crystal, space group, case, functional, remark, result
La4Pt3As, Pm, (101) surface, ML-r2SCAN, -, surface energy γ 0.91 J m-2
B2MoTe4(11-20) slab, R3m, -, ML-r2SCAN+rVV10, -, surface energy γ 0.99 J m-2
CaGeTe2, P4/mmm, "Sb on Te's site, in the growth that favours it most", ML-r2SCAN with HSE06 band edges, further charges may be stable, midgap formation energy 0.45 eV
monolayer GaSe contacted by RuAl (110), -, -, ML-r2SCAN+rVV10, -, unrelaxed work of separation W_sep 1.09 J m-2
Al19.2Si11.7Ta6.8O49.3N13.1 glass, -, -, ML-r2SCAN, a learned potential made the glass, predicted bandgap with tail states 2.98 eV
Ti4RhC2S, P4/nmm, -, ML-r2SCAN, -, B_0 193 GPa
Ba2Bi2O2S3(001) slab, C2/m, from the bulk band edges, ML-HSE06, -, ionization potential (IP) 5.16 eV
Hg3O22Se2U5, Cmmm, "vacancy-mediated oxygen self-diffusion, ion charge: -2, path: the easiest", ML-HSE06 on a learned potential's paths, -, activation barrier for hopping 0.78 eV
monolayer PbI2 contacted by Ca2N, -, -, ML-r2SCAN+rVV10, -, unrelaxed work of separation W_sep 2.64 J m-2
Ni2O7Y3(511) slab, Cmcm, -, ML-r2SCAN, -, surface energy γ 1.37 J m-2
Cd4S9Se3Sr8, P42/mnm, -, ML-r2SCAN, -, clamped-ion permittivity ε_∞ computed with the r2SCAN functional 4.90
Si-La-Al-O glass (cation ratio Si:La:Al = 56:32:12), -, -, ML-HSE06, a learned potential made the glass, predicted bandgap with tail states 5.76 eV
CoFeIn4Mg6Pd2, P6/mmm, -, ML-r2SCAN, -, formation energy from the elements -0.21 eV per atom
LiMnO2, I41/a, "Li–Mn antisite pair, charge: 0", ML-r2SCAN+rVV10, -, antisite pair formation energy (nearby sites) 1.26 eV
ErSi5(21-31) slab, P-62m, -, ML-r2SCAN, -, E_vac − E_F 4.26 eV
amorphous Si76Al12Sc12 oxynitride with 34% N, -, -, ML-HSE06, a learned potential made the glass, predicted bandgap with tail states 4.29 eV